Al0.6875Ga0.3125As0.6875P0.3125/In0.5625Al0.4375P on Al0.625In0.375As(001) by ML-HSE06+SOC (remark: this method failed a lab check) => VBO (Al0.6875Ga0.3125As0.6875P0.3125 − In0.5625Al0.4375P) 0.29 eV
interface of Ge with Al0.8125Ga0.1875As0.625P0.375, (001) orientation, at the in-plane lattice constant of GaAs by ML-HSE06+SOC (remark: this method failed a lab check) => VBO (Ge − Al0.8125Ga0.1875As0.625P0.375) 1.23 eV
interface of AlxGa1−xP (x = 0.8125) with AlxGa1−xP (x = 0.25), (110) orientation, at the in-plane lattice constant of GaAs by ML-HSE06+SOC (remark: this method failed a lab check) => VBO (Al0.8125Ga0.1875P − Al0.25Ga0.75P) -0.33 eV
Cd0.4375Mg0.5625Se0.625Te0.375/Al0.8125Ga0.1875As0.8125Sb0.1875 on InAs0.6875P0.3125(001) by ML-HSE06+SOC (remark: this method failed a lab check) => VBO (Cd0.4375Mg0.5625Se0.625Te0.375 − Al0.8125Ga0.1875As0.8125Sb0.1875) -0.78 eV